These calculated values have been blurred a little, so none is exact

formula  symmetry  case  functional  migration barrier for 3D percolation [eV]
diamond-cubic Si  Fd-3m  Li_i migration, q = +1  approximate HSE06  0.6